Properties predicted by machine learning for possibly hypothetical materials (not calculations).

compound, symmetry, theory, "m*_h,∥c [m0]"
tetragonal Li2Nd2O2TeSe, "P4mm, No. 99", ML-r2SCAN meta-GGA, 4.7
tetragonal Rb2NaSrBr5 (rubidium sodium strontium bromide), "I-4, No. 82", ML-r2SCAN+rVV10, 5.6
rhombohedral NaIn2VF6 (sodium indium vanadium fluoride), "R-3m, No. 166", ML-r2SCAN+U, 18.2
Cs2WGeCl5, I4mm, ML-r2SCAN+U+rVV10, 2.07
triclinic Nb2O7C, "P-1, No. 2", ML-r2SCAN meta-GGA, 2.64
trigonal MgSrAsH, "P3m1, No. 156", ML-r2SCAN meta-GGA, 1.18
rhombohedral KSr3NbO6 (potassium strontium niobium oxide), "R-3c, No. 167", ML-r2SCAN meta-GGA, 5.6
tetragonal RuBi4Cl2 (ruthenium bismuth chloride), "I4/m, No. 87", ML-r2SCAN+rVV10, 1.18
TlBaF5, P212121, ML-r2SCAN+rVV10, 19.4
K2TeO4, Pnma, ML-r2SCAN meta-GGA, 12.7
orthorhombic rhodium phosphate, "Imma, No. 74", ML-r2SCAN+U, 4.0
rhombohedral SrSnSe2 (strontium tin selenide), "R-3m, No. 166", ML-r2SCAN+rVV10, 0.42
triclinic AgTl4B2HO6, "P-1, No. 2", ML-r2SCAN meta-GGA, 2.17
KVN2, I-42d, ML-r2SCAN meta-GGA, 1.45
Sr2PSbSe5, Cmc21, ML-r2SCAN+rVV10, 0.58
orthorhombic CeSCl, "Pbca, No. 61", ML-r2SCAN+rVV10, 25.9
monoclinic Ca6SBr2O5, "Cm, No. 8", ML-r2SCAN+rVV10, 7.2
tetragonal TlYV2O8, "I-4m2, No. 119", ML-r2SCAN meta-GGA, 6.5
orthorhombic Cu2GeO3, "Cmc2_1, No. 36", ML-r2SCAN meta-GGA, 5.4
tetragonal Tl2AlF5 (thallium aluminum fluoride), "P4/mmm, No. 123", ML-r2SCAN meta-GGA, 1.88
monoclinic IrAg6NaK5O10, "P2/m, No. 10", ML-r2SCAN meta-GGA, 6.5
orthorhombic Ag2BiGaS4 (silver bismuth gallium sulfide), "Pmn2_1, No. 31", ML-r2SCAN+rVV10, 1.74
orthorhombic Cs2InTe4 (cesium indium telluride), "Pnma, No. 62", ML-r2SCAN+rVV10, 1.50
hexagonal SrNb4O11 (strontium niobium oxide), "P6_322, No. 182", ML-r2SCAN meta-GGA, 3.8